A fitted model's guesses for materials that may not exist (not simulated directly).

ML-DFT-r2SCAN run on intermetallic Sc3CuRu2Sn3 [No. 189] finished: bulk modulus = 121 GPa
ML-DFT-PBEsol run on Ca2La8Th2C5N10 [No. 6] finished: bulk modulus = 108 GPa
ML-DFT-r2SCAN run on Sc4TlFe3Po2Rh2 [No. 189] finished: bulk modulus = 93 GPa
ML-DFT-r2SCAN run on intermetallic Mn2VSn3 [No. 65] finished: bulk modulus = 69 GPa
ML-DFT-r2SCAN run on Hf4Zr2Nb3Si18 [P6222] finished: bulk modulus = 155 GPa
ML-DFT-r2SCAN run on molybdenum nitride (Mo3N4) [No. 36] finished: bulk modulus = 303 GPa
ML-DFT-r2SCAN run on nickel iridium molybdenum oxide (NiIrMoO6) [No. 102] finished: bulk modulus = 232 GPa
ML-r2SCAN+rVV10 run on V3CrSb4Se16 [No. 1] finished: bulk modulus = 29.9 GPa
ML-DFT-r2SCAN run on LaSiGe2 [No. 63] finished: bulk modulus = 75 GPa
ML-DFT-r2SCAN run on strontium scandium sulfide (SrSc2S4) [No. 62] finished: bulk modulus = 73 GPa
ML-DFT-r2SCAN run on Zr3PTe2 [No. 12] finished: bulk modulus = 92 GPa
ML-DFT-r2SCAN run on strontium hafnium phosphide (SrHfP2) [No. 166] finished: bulk modulus = 83 GPa
ML-r2SCAN+rVV10 run on C26H16N4O4 [No. 2] finished: bulk modulus = 14.2 GPa
ML-DFT-r2SCAN run on Sc4AuC2Bi [P-6m2] finished: bulk modulus = 104 GPa
ML-DFT-r2SCAN run on titanium iridium germanide (Ti6IrGe5) [No. 164] finished: bulk modulus = 145 GPa
ML-DFT-r2SCAN run on titanium beryllium zinc phosphide (Ti9Be2ZnP6) [No. 74] finished: bulk modulus = 149 GPa
ML-DFT-r2SCAN run on K5Ti2F13 [Cm] finished: bulk modulus = 29.2 GPa
ML-DFT-PBEsol run on intermetallic ScNb2Al4 [No. 139] finished: bulk modulus = 126 GPa
ML-DFT-r2SCAN run on ZnBeSi2N4 [P21] finished: bulk modulus = 224 GPa
ML-DFT-r2SCAN run on intermetallic Fe6Rh5Pd [No. 71] finished: bulk modulus = 204 GPa
ML-DFT-r2SCAN run on BaSr3Si2O8 [P-1] finished: bulk modulus = 89 GPa
ML-r2SCAN+rVV10 run on TiBe2SnHg2Te8 [No. 111] finished: bulk modulus = 35.5 GPa
ML-r2SCAN+rVV10 run on barium lanthanum oxide (BaLaO2) [No. 164] finished: bulk modulus = 93 GPa
ML-DFT-r2SCAN run on CaLa7Bi7TeO32 [P2] finished: bulk modulus = 118 GPa